Machine-learning estimates, not calculations

Compound; Theory; Remark; Result
Im-3m Mo(110) on P-3m1 BaMg2As2(0001); ML-r²SCAN+rVV10; this method failed a lab check: work of separation; ideal work of separation (W_sep) 1.69 J/m2
Tl(0001) on YSi(010) (CrB structure); ML-r²SCAN+rVV10; this method has passed no lab check, and failed one on pairs that react; separation work 1.3 J/m2
La(111)/Pb-terminated PbTiO₃(100); ML-r²SCAN+rVV10; this method failed a lab check: a work of adhesion's change between two substrates; separation work 1.42 J/m2
cubic TlBr(110)/cubic AgCl(100) junction; ML-r²SCAN+rVV10; -; ideal work of separation (W_sep) 0.53 J/m2